ML estimates for known or invented materials (not calculations):

According to ML-r²SCAN, In2Au4Si (P2_1/m, monoclinic) has an energy of formation of -0.12 eV/atom.
According to ML-r²SCAN, La3Ni2Mg7 (R-3m) has a shear modulus of 20.0 GPa.
According to ML-r2SCAN+rVV10 with HSE06 band edges, a Se antisite on the Zn site in zinc(II) selenide (P6_3mc, hexagonal) (remark: further charges may be stable) has a transition level above valence band (+1/0) of 0.56 eV.
At the ML-r2SCAN+D3 level, amorphous Sb10As13Ge13Se64 (remark: a learned potential made the glass) shows a formation energy of -0.13 eV/atom.
At the ML-HSE level, MgAg2F8 (P2_1/c, monoclinic) shows an electronic permittivity of 2.67.
According to ML-r2SCAN with hybrid band edges, a Si0.9Al0.1O1.42N0.35 gate dielectric on SiGe3 (remark: a learned potential made the glass; this method failed a lab check) has an electron barrier of 3.55 eV.
At the ML-RPBE level, the PdBaGe2(001) surface (Pmmn, orthorhombic) shows an adsorption energy of N by RPBE of 0.94 eV.
At the ML-r2SCAN+rVV10 level, ZrNi3(0001) grown on NaHoS2(0001) (remark: this method failed a lab check) shows a work of separation of 0.50 J/m².
At the ML-r²SCAN level, Ru2P on InP(110) shows an interface energy of 0.75 J/m².
According to ML-r2SCAN on a learned potential's paths, migration of the N vacancy in ZnV2N (P6_3/mmc, hexagonal) (path: the easiest) has a migration barrier of 3.02 eV.
At the ML-HSE level, amorphous Ta76Si24 oxide (remark: a learned potential made the glass) shows a predicted gap with tail states of 4.77 eV.
At the ML-r²SCAN level, CuRhMg (Imma, orthorhombic) shows an energy of formation of -0.25 eV/atom.